Surrogate-model predictions

Ir(111) on a rutile-type GeO₂(110) substrate by ML-r2SCAN+rVV10 (remark: this method failed a lab check: a work of adhesion's change between two substrates) → ideal work of separation 1.25 J/m^2
rhombohedral Pt₃Te₄(0001)/AlB2-type ThNi₂(101̄1) interface by ML-r2SCAN+rVV10 → ideal work of separation 1.75 J/m^2
hexagonal TaSi₂(0001)/L21 Co₂MnGe(111) interface by ML-r2SCAN+rVV10 → ideal work of separation 4.73 J/m^2
Pm-3n W(110) on Pm-3m ScAl3(111) by ML-r2SCAN+rVV10 → ideal work of separation 3.99 J/m^2
orthorhombic YGe(111)/hexagonal LiPd(0001) interface by ML-r2SCAN+rVV10 → ideal work of separation 2.65 J/m^2
α-Al(110)/hexagonal AgCoO₂(0001) interface by ML-r2SCAN+rVV10 (remark: this method failed a lab check: work of separation) → ideal work of separation 3.46 J/m^2
P-421c Pd4Se(100) on Fm-3m YN(100) by ML-r2SCAN+rVV10 (remark: this method failed a lab check: work of separation) → ideal work of separation 2.33 J/m^2
tetragonal LaOF(100)/orthorhombic LaYO₃(100) interface by ML-r2SCAN+rVV10 → ideal work of separation 1.34 J/m^2
cubic MgAg(110)/TaN(101̄0) [P6̄2m] interface by ML-r2SCAN+rVV10 → ideal work of separation 2.71 J/m^2
CsCl-type NdZn(110)/cubic TiN(100) interface by ML-r2SCAN+rVV10 → ideal work of separation 1.67 J/m^2
cubic Laves phase NdPt₂(100)/anti-PbCl2-type Cs₂S(100) interface by ML-r2SCAN+rVV10 (remark: this method failed a lab check: work of separation) → ideal work of separation 0.94 J/m^2
hexagonal HfB₂(101̄1)/γ-AgI(100) interface by ML-r2SCAN+rVV10 (remark: this method failed a lab check: work of separation) → ideal work of separation 1.12 J/m^2